| crystal | symmetry | case | theory | remark | result |
|---|---|---|---|---|---|
| (11-1)-oriented NaY5O8 surface | C2, #5 | - | ML-DFT (r2SCAN) | - | E_surf 1.08 J/m² |
| a-Pr0.6Lu0.4O1.5–Si interface | - | - | ML-r2SCAN with hybrid band edges | a learned potential made the glass; this method failed a lab check; 4f levels left out | conduction band offset (Pr0.6Lu0.4O1.5 relative to Si) 1.69 eV |
| Be4As2S | P42/nmc | S on Be's site | ML-r2SCAN+rVV10 with HSE06 band edges | further charges may be stable | E(+/0) - E_VBM 0.29 eV |
| CuSnVS4 | Imma | S and Sn on each other's sites, charge: 0 | ML-DFT (r2SCAN) | - | close anti-site pair energy 3.91 eV |
| Fe3VSb2(PO4)6 | C2/c | - | ML-r2SCAN+U and HSE06 | - | optical dielectric constant 3.33 |
| amorphous Ta62La21Al17 oxide | - | - | an ML model of a learned potential | - | density 6.09 g/cm^3 |
| interface of Zn0.3125Cd0.125Mg0.5625S0.4375Se0.5625 with InAlP (56.25% In) grown on InP(001) | - | - | ML-HSE06 + spin-orbit coupling | this method failed a lab check | VBO (Zn0.3125Cd0.125Mg0.5625S0.4375Se0.5625 − In0.5625Al0.4375P) -0.95 eV |
| Sr2Ir3Zn5 | Ibam, #72 | - | ML-DFT (r2SCAN) | - | heat of formation -0.34 eV per atom |